| formula | space group | case | method | remark | result |
|---|---|---|---|---|---|
| LaZn4/AlSb (001) interface | - | - | ML-r2SCAN | - | specific interfacial energy 0.0 J m-2 |
| Co2CrTi3 | Cmmm | (100) face | ML-r²SCAN+rVV10 | - | WF 4.5 eV |
| Zr5N6 | P63/mcm | - | ML-r2SCAN | - | estimated energy gap 0.0 eV |
| amorphous Zr82Hf18 oxynitride with 19% N | - | - | ML-r2SCAN | a learned potential made the glass | static dielectric constant ε0 26 |